Values estimated by a neural network for materials that may not exist (not calculations):

Calculations on the aluminum–strontium anti-site defect pair in Sr₂₁Al₄₀ (P31m) (charge: 0) with ML-r²SCAN yield an antisite pair formation energy (nearby sites) of 1.5 eV. With ML-r²SCAN, we obtain for the lithium–tantalum anti-site defect pair in LiTa₃O₈ (C2/c) (charge: 0) an antisite pair formation energy (nearby sites) of 2.0 eV. With ML-r²SCAN, we obtain for Mn and In on each other's sites in MnBeIn6S12 (P6322) (charge: 0) an antisite pair formation energy (nearby sites) of 0.2 eV. Calculations on Mn and Sb on each other's sites in Mn2Ni2SbTe (F-43m) (charge: 0) with ML-r²SCAN yield an antisite pair formation energy (nearby sites) of 2.3 eV. With ML-r2SCAN+U, we obtain for the tungsten–nickel anti-site defect pair in Ba₂NiWO₆ (Fm-3m) (charge: 0) an antisite pair formation energy (nearby sites) of 3.9 eV. With ML-r²SCAN, we obtain for the iridium–cobalt anti-site defect pair in Hf₃Co₂IrGa₃ (P-62m) (charge: 0) an antisite pair formation energy (nearby sites) of 0.5 eV. With ML-r²SCAN, we obtain for the palladium–rhodium anti-site defect pair in RhPd₃In₃Ga (P4/nmm) (charge: 0) an antisite pair formation energy (nearby sites) of 0.1 eV. Calculations on the mercury–zinc anti-site defect pair in Zn₃CdHg₂Te₄S₂ (C2) (charge: 0) with ML-r2SCAN+rVV10 yield an antisite pair formation energy (nearby sites) of 0.0 eV. With ML-r²SCAN, we obtain for the iron–germanium anti-site defect pair in Ba₂FeIr₄Ge₃ (P-4m2) (charge: 0) an antisite pair formation energy (nearby sites) of 0.5 eV. Calculations on Ti and In on each other's sites in Ti2InN (Cmcm) (charge: 0) with ML-r²SCAN yield an antisite pair formation energy (nearby sites) of 2.8 eV. With ML-r²SCAN, we obtain for the barium–iridium anti-site defect pair in Ba₄IrRh (P-62m) (charge: 0) an antisite pair formation energy (nearby sites) of 3.2 eV. Calculations on Al and In on each other's sites in HgInAlO4 (Imma) (charge: 0) with ML-r²SCAN yield an antisite pair formation energy (nearby sites) of 0.2 eV. Calculations on Ti and Ge on each other's sites in TiGeWO6 (P1) (charge: 0) with ML-r²SCAN yield an antisite pair formation energy (nearby sites) of 1.0 eV. Calculations on the niobium–yttrium anti-site defect pair in Y₅ZrNbO₁₂ (P1) (charge: 0) with ML-r²SCAN yield an antisite pair formation energy (nearby sites) of 1.3 eV. Calculations on the yttrium–aluminum anti-site defect pair in Y₅Al₂As (I4/mcm) (charge: 0) with ML-r²SCAN yield an antisite pair formation energy (nearby sites) of 2.1 eV. Calculations on Er and Bi on each other's sites in Er3Ni3Bi4 (I-43d) (charge: 0) with ML-r²SCAN yield an antisite pair formation energy (nearby sites) of 3.0 eV. With ML-r²SCAN, we obtain for the nickel–tellurium anti-site defect pair in Ni₃Te₂Se (C2/m) (charge: 0) an antisite pair formation energy (nearby sites) of 3.1 eV. With ML-r²SCAN, we obtain for the yttrium–lanthanum anti-site defect pair in CaLa₇Y₄ (P-1) (charge: 0) an antisite pair formation energy (nearby sites) of -0.2 eV. With ML-r²SCAN, we obtain for the titanium–scandium anti-site defect pair in ScTi₂O (Cmmm) (charge: 0) an antisite pair formation energy (nearby sites) of 0.7 eV. Calculations on In and Th on each other's sites in Th2InN (P63/mmc) (charge: 0) with ML-r²SCAN yield an antisite pair formation energy (nearby sites) of 2.9 eV. Calculations on the nickel–titanium anti-site defect pair in TiNi (Pnma) (charge: 0) with ML-r²SCAN yield an antisite pair formation energy (nearby sites) of 2.3 eV. Calculations on the aluminum–nickel anti-site defect pair in NdNi₂Al₃ (P6/mmm) (charge: 0) with ML-r²SCAN yield an antisite pair formation energy (nearby sites) of 0.9 eV. Calculations on Al and Nb on each other's sites in AlNbO4 (Pbcn) (charge: 0) with ML-r²SCAN yield an antisite pair formation energy (nearby sites) of 1.2 eV. Calculations on the osmium–nickel anti-site defect pair in Li₄NiOsO₆ (C2) (charge: 0) with ML-r2SCAN+U yield an antisite pair formation energy (nearby sites) of 1.5 eV.